Values estimated by a neural network (not calculations):

crystal, space group, case, theory, result
Nb2S3I4, "C2, No. 5", (010) surface, ML-r2SCAN+D4, E_vac − E_VBM 5.78 eV
BaFe2S4, "I422, No. 97", "neutral sulfur monovacancy (V_S), sulfur chemical potential at its upper limit", ML-r2SCAN, formation enthalpy 2.49 eV